compound	symmetry	case	theory	remark	result
BaTi$_{0.75}$Ge$_{0.25}$O$_{3}$/BiInO$_{3}$ interface, strained to La$_{0.5}$Y$_{0.5}$LuO$_{3}$ (001)	-	-	an ML model of a dielectric-dependent hybrid with spin–orbit coupling	this method failed a lab check	conduction-band offset (BiInO$_{3}$ minus BaTi$_{0.75}$Ge$_{0.25}$O$_{3}$) 0.87 eV
a-Zr$_{0.43}$Si$_{0.29}$La$_{0.28}$O$_{1.544}$N$_{0.211}$	-	-	ML-r2SCAN+rVV10	a learned potential made the glass	tensile modulus 102 GPa
BaThS4	P21	(10-1) surface, from the bulk band edges	ML-HSE06	-	ionisation energy 5.19 eV
(001) triclinic In-Fe-Tc-Ir compound In$_{4}$Fe$_{3}$Tc$_{8}$Ir$_{3}$ surface	#2	-	ML-r2SCAN	-	surface energy 1.59 J m-2
hexagonal hafnium tantalum carbide Hf$_{2}$TaC$_{3}$	#186	-	ML-r2SCAN	-	predicted bandgap 0.00 eV
(110) tetragonal Ba$_{2}$F$_{2}$Fe$_{2}$OSe$_{2}$ surface	#139	from the bulk band edges	ML-r2SCAN	-	ionisation energy 3.78 eV
crystalline W$_{3}$Ru on top of amorphous ZrO$_{2}$, with 7 interfacial O atoms per nm²	-	-	ML-r2SCAN	a learned potential made the glass; this method failed a lab check	EWF 4.59 eV
AlN(0001) with a PdGa overlayer	-	-	ML-r2SCAN with HSE06 band edges	this method failed a lab check	n-type SBH 2.68 eV
(101) tetragonal lead gadolinium oxide PbGd$_{2}$O$_{2}$ surface	#139	-	ML-r2SCAN	-	work function 3.16 eV
ZnSTe (Te fraction 0.125)/CdMgS (Cd fraction 0.25) interface, strained to ZnSe (001)	-	-	ML-HSE06 with spin–orbit coupling	this method failed a lab check	valence-band offset (ZnS$_{0.875}$Te$_{0.125}$ minus Cd$_{0.25}$Mg$_{0.75}$S) 1.28 eV
Fm-3m TbAs(100) on Fm-3m TiC(100)	-	-	ML-r2SCAN+rVV10	this method failed a lab check	separation work 1.19 J m-2
Ca(001) on top of YF$_{3}$(010)	-	-	ML-r2SCAN+rVV10	this method failed a lab check	ideal work of separation (W$_{sep}$) 0.49 J m-2